Formula & Space group & System & Method & Remark & Result \\
\hline
PdTeO$_3$ & No. 12 & V$_{\mathrm{O}}$ defect & ML-DD-RSH-CAM & further charges may be stable & transition level above valence band (0/-1) 2.32 eV \\
LiScSi$_2$O$_6$ & No. 61 & - & ML-HSE06 & - & estimated band gap 7.13 eV \\
P6/mmm aluminum diboride (0001) on P2$_1$/c lanthanum disilicate (011) & - & - & ML-r2SCAN+rVV10 & this method failed a lab check & work of separation 0.64 J/m² \\
CaMgSi$_2$N$_4$ & No. 1 & - & ML-r2SCAN & without LO-TO splitting & highest zone-center phonon 990 cm-1 \\
Ta4W7O31 & Cm & (010) surface & ML-r2SCAN & - & surface energy 1.05 J/m2 \\
molybdenum phosphide on a Ga$_2$AsSb(110) substrate & - & - & ML-r2SCAN & - & interface energy 1.22 J/m² \\
AsO2 & C2/c & (111) surface, from the bulk band edges & ML-r2SCAN & - & ionization potential 7.65 eV \\
indium bismuthide on an In$_2$AsP(110) substrate & - & - & ML-r2SCAN & - & interface energy 0.45 J/m² \\
Ca$_3$SiN$_3$H & No. 15 & - & ML-HSE06 & - & estimated band gap 3.58 eV \\
CdSn$_2$S$_3$ (0001) & No. 164 & - & ML-r2SCAN+rVV10 & - & ionization potential 4.54 eV \\
amorphous Ta92W8 oxide & - & - & ML-r2SCAN+rVV10 & a learned potential made the glass & Young's modulus 85 GPa \\
Li$_4$Co$_3$Ni$_3$ & No. 139 & - & ML-r2SCAN & - & shear modulus 36.2 GPa \\